# Surrogate-model predictions for materials that may not exist

Crystal & Space group & Functional & Formation energy [eV atom⁻¹] \\
\hline
CsSr4YAs4 & P1 & ML-r2SCAN+rVV10 & -1.24 \\
O$_6$Se$_2$Si & P-3, No. 147 & ML-r²SCAN & -1.44 \\